Surrogate-model predictions for real and hypothetical materials (not first-principles results):

a-Si₀.₄₅Ta₀.₃₄Al₀.₂₁O₁.₆₈₇N₀.₂₅₂; an ML model of a learned potential; mass density: 4.25 g/cm^3
a-Si₀.₈₁Y₀.₁Ti₀.₀₉O₁.₁₆₅N₀.₅₂₃; an ML model of a learned potential; mass density: 2.90 g/cm^3
a-Ga₂₅Ge₁₁Te₆₄; an ML model of a learned potential; mass density: 5.20 g/cm^3
a-Si₁₀As₁₉S₇₁; an ML model of a learned potential; mass density: 2.29 g/cm^3
a-(Al₂O₃)₀.₃₇₉(SiO₂)₀.₃₄₅(MgO)₀.₂₇₆; an ML model of a learned potential; mass density: 2.71 g/cm^3
amorphous Sb55Sc45 oxynitride with 40% N; an ML model of a learned potential; mass density: 4.80 g/cm^3
a-Ge₂₄As₂₉Te₁₃Se₃₄; an ML model of a learned potential; mass density: 4.56 g/cm^3
amorphous Ge23As14S52Te11; an ML model of a learned potential; mass density: 3.22 g/cm^3
a-(Al₂O₃)₀.₃₁₆(MgO)₀.₄₆₁(SiO₂)₀.₂₂₄; an ML model of a learned potential; mass density: 2.77 g/cm^3
a-Ge₁₂Te₃₁Se₅₇; an ML model of a learned potential; mass density: 4.65 g/cm^3
a-(La₂O₃)₀.₃₄(SiO₂)₀.₅₈₂(Sc₂O₃)₀.₀₇₈; an ML model of a learned potential; mass density: 4.67 g/cm^3
a-Ge₁₆Si₁₁Te₂₀Se₅₃; an ML model of a learned potential; mass density: 4.03 g/cm^3
a-(Sc₂O₃)₀.₄₃(SiO₂)₀.₅₁₉(Y₂O₃)₀.₀₅₂; an ML model of a learned potential; mass density: 3.42 g/cm^3
amorphous Se73Mg27 oxide; an ML model of a learned potential; mass density: 3.51 g/cm^3
a-(Y₂O₃)₀.₂₆₄(In₂O₃)₀.₂₂₃(SiO₂)₀.₃₄₇(Sc₂O₃)₀.₁₆₅; an ML model of a learned potential; mass density: 4.37 g/cm^3
a-(SiO₂)₀.₈₂(MgO)₀.₁₈; an ML model of a learned potential; mass density: 2.28 g/cm^3
a-(PbO)₀.₇₉₅(Ta₂O₅)₀.₁₂₇(Y₂O₃)₀.₀₇₈; an ML model of a learned potential; mass density: 5.56 g/cm^3
amorphous Sr50Ge30Y20 oxide; an ML model of a learned potential; mass density: 4.38 g/cm^3
a-Ga₁₁As₂₆S₆₃; an ML model of a learned potential; mass density: 3.01 g/cm^3
a-Ga₉Ge₁₈As₂₀S₅₃; an ML model of a learned potential; mass density: 3.28 g/cm^3
a-Si₁₅Te₅₀Se₃₅; an ML model of a learned potential; mass density: 4.54 g/cm^3
amorphous Si55La45 oxynitride with 27% N; an ML model of a learned potential; mass density: 4.63 g/cm^3
a-(Sc₂O₃)₀.₂₈₈(SiO₂)₀.₄₈₅(Ta₂O₅)₀.₂₂₇; an ML model of a learned potential; mass density: 4.57 g/cm^3
a-Si₀.₄₉Al₀.₂₆Y₀.₂₅O₀.₈₇₃N₀.₅₈₂; an ML model of a learned potential; mass density: 3.54 g/cm^3